Machine-learning estimates, not calculations

Be occupying one Hf site in the first coordination shell of B substituting for Hf in monoclinic HfO2 was studied in ML-estimated HSE06 (remark: shallow levels aren't counted), where its +1/0 ionization level above the VBM equals 0.72 eV.